Surrogate-model predictions

Compound, Functional, Remark, Work of interfacial separation [J/m²]
BaPd(111) grown on Ni3P(100), estimated r2SCAN+rVV10, -, 2.32
AlNbO4(001) grown on RbTbSe2(11-20), estimated r2SCAN+rVV10, -, 0.56
Sb(0001) grown on Si(111), estimated r2SCAN+rVV10, this method failed a lab check: work of separation, 1.21
Pd4S(110) grown on MnPt(001), estimated r2SCAN+rVV10, -, 3.79
ZrSi(010) grown on K2Pt(111), estimated r2SCAN+rVV10, this method failed a lab check: work of separation, 0.51
TaAs2(10-1) grown on Cu(100), estimated r2SCAN+rVV10, -, 2.05
V3Sb(100) grown on Mg(0001), estimated r2SCAN+rVV10, -, 1.79
Fm-3m Al(110) on P21/m Pt6Si5(001), estimated r2SCAN+rVV10, -, 2.8
TmMg(110) grown on PaAs2(001), estimated r2SCAN+rVV10, -, 2.21
P63/mmc MoSe2(0001) on Pm-3m CsPbCl3(110), estimated r2SCAN+rVV10, -, 0.22
hexagonal C(0001) grown on fcc Co(110), estimated r2SCAN+rVV10, -, 0.72
rhombohedral InSe(0001) grown on Hf2N2S(0001), estimated r2SCAN+rVV10, -, 0.28
V2B3(010) grown on monoclinic Ga2O3(100), estimated r2SCAN+rVV10, this method failed a lab check: work of separation, 2.72
TaMoN(001) grown on LaTe(100), estimated r2SCAN+rVV10, -, 1.08
I-42d AgInSe2(110) on R-3c IrF3(10-14), estimated r2SCAN+rVV10, -, 1.9
tetragonal MoO2(001) grown on BaS3(001), estimated r2SCAN+rVV10, this method failed a lab check: work of separation, 1.32